# Output of a DFT surrogate for real and hypothetical materials

compound	space group	method	result
V6Mo5Co	Immm, #71	ML-r2SCAN, quasi-harmonic to first order	αV/3 at 300 K (r2SCAN) 7 ×10⁻⁶ K⁻¹
ordered CaLaAgSe1.5S1.5	Pmn21, #31	ML-r2SCAN+rVV10, quasi-harmonic to first order	αV/3 at 300 K (r2SCAN) 13 ×10⁻⁶ K⁻¹
ordered AlSb0.25P0.75	P-43m, #215	ML-r2SCAN+rVV10	αV/3 at 300 K 4 ×10⁻⁶ K⁻¹
CaPb2TeO6	P21/c	ML-r2SCAN	αV/3 at 300 K 11 ×10⁻⁶ K⁻¹
Y5Sc2S8	Immm, #71	ML-r2SCAN, quasi-harmonic to first order	αV/3 at 300 K (r2SCAN) 11 ×10⁻⁶ K⁻¹
K4ZnSeS2	P-1, #2	ML-r2SCAN, quasi-harmonic to first order	αV/3 at 300 K (r2SCAN) 27 ×10⁻⁶ K⁻¹
TaSrGe	Pnma, #62	ML-r2SCAN, quasi-harmonic to first order	αV/3 at 300 K (r2SCAN) 11 ×10⁻⁶ K⁻¹
Th3CN5	P63	ML-r2SCAN, quasi-harmonic to first order	αV/3 at 300 K (r2SCAN) 7 ×10⁻⁶ K⁻¹